In place of calculations or measurements, all entries below give a machine-learned model's estimate of what the named method would yield. Some random noise has been added.

Next is interstitial Cr at an interface site in the Zr2Ag/Ge(001) stack (remark: an idealized interface), where estimated r2SCAN puts the best-site segregation energy at -3.11 eV.
Within the estimated r2SCAN approximation, the segregation energy (dopant energy at the best interface site minus that inside the semiconductor) for the ZrNi3/Ge(001) interface with Te substituting for Ge (remark: an idealized interface) takes the value -2.1 eV.
The estimated r2SCAN number for the segregation energy (energy change on moving the dopant from inside the semiconductor to its most stable interface site) of the Hf_i defect at the interface that SiGe(110) forms with IrGe (remark: an idealized interface) is -3.04 eV.
The estimated r2SCAN functional places the best-site segregation energy for an interstitial Fe atom at the interface of SiGe3(001) with an overlayer of amorphous Y0.8Ta0.2O1.7 (remark: an idealized interface; a learned potential made the glass) at -0.88 eV.
Our estimated r2SCAN estimate of the segregation energy (final minus initial energy as the dopant leaves the semiconductor interior for the best interface site) for an extra S atom between lattice sites at the plane of contact between Ni2Ga3 and Si(110) (remark: an idealized interface) is -2.5 eV.
